Estimated by a model fitted to DFT

formula & functional & remark & ideal work of separation [J m-2] \\
\hline
cubic Ir$_{2}$P (100)/cubic RuAl (100) interface & ML-estimated r²SCAN+rVV10 & - & 5.43 \\
orthorhombic AuSn$_{4}$ (001)/tetragonal TbPO$_{4}$ (110) interface & ML-estimated r²SCAN+rVV10 & this method failed a lab check: work of separation & 0.41 \\